# Surrogate-model predictions for known or invented materials

1. BaIn2PdO5 (P4/mbm): ML-DFT (r2SCAN) net magnetization 0.000 μB/atom